{"formula": "K3Ac2BiSe6", "sg": "C2/m", "xc": "ML-HSE06", "estimated band gap [eV]": 3.3}
{"formula": "Si26H20Sr2N4O18", "sg": "P-1", "xc": "ML-r²SCAN+rVV10", "shear modulus [GPa]": 16}
{"formula": "Be3 Nb2 O9 Zn1", "sg": "P-3m1", "case": "Be-on-Zn antisite defect (Be_Zn), at the allowed chemical potentials that minimize its formation energy", "xc": "ML-r²SCAN with HSE06 band edges", "remark": "further charges may be stable", "formation energy with Fermi level in mid gap [eV]": 0.7}
{"formula": "Tl4SrMn3F12", "sg": "Im-3m", "xc": "ML-r²SCAN+U", "hole mass [m_e]": 7}
{"formula": "C2/m Nb2Se(001) on R3m GeTe(11-20)", "xc": "ML-r²SCAN+rVV10 with HSE06 band edges", "remark": "this method failed a lab check", "electron barrier [eV]": 0.4}
{"formula": "a-B2O3–SiO2–Al2O3–La2O3 (28.8 mol% B2O3, 56.1 mol% SiO2, 9.4 mol% Al2O3, 5.8 mol% La2O3)", "xc": "ML-r²SCAN", "remark": "a learned potential made the glass", "static dielectric constant": 5.4}
{"formula": "ZnGeAs2(100) [I-42d]/Ge(100) [Fd-3m] heterointerface", "xc": "ML-r²SCAN+rVV10 with HSE06 band edges", "valence offset (film less substrate) [eV]": -0.4}
{"formula": "Cu2 O5 Se1", "sg": "C2/m", "xc": "ML-r²SCAN", "static dielectric constant": 9}